ML-r²SCAN predicts that BiMg in C2/m, No. 12 has a formation energy of -0.16 eV atom⁻¹.